Read every value below as a machine-learned estimate of what the stated method would give, not as a calculation or measurement. Some random noise has been added.

The estimated HSE06 result for the binding energy (drop in energy from two distant neutral defects to one neutral pair) of the Nb interstitial immediately neighbouring substitutional C on the Sc site in Sc2O3 (Ia-3) is 5.05 eV.
With exchange and correlation described by estimated r2SCAN, the segregation energy (final minus initial energy as the dopant leaves the semiconductor interior for the best interface site) for the B interstitial at an interface site in the amorphous Zr0.9Y0.1O1.95/Si(001) stack (remark: an idealized interface; a learned potential made the glass) is -2.82 eV.
According to estimated r2SCAN, the segregation energy (best interface site versus semiconductor bulk, negative values favour pile-up) for one Mn atom in an interstitial position at the boundary between Si(111) and a film of LaB6 (relaxed from COD 2104747) (remark: an idealized interface) equals -1.4 eV.
Note on one Na atom in an interstitial position immediately neighbouring the Zn_i defect in SiGe, ordered as zinc blende (the real alloy is random) (remark: all defects neutral): defect-pair binding energy with estimated HSE06 is 0.65 eV.
Applied to the 1NN complex of the Ni interstitial with a single H interstitial in Ge (Fd-3m), estimated HSE06 gives the neutral-state binding energy as 1.6 eV.
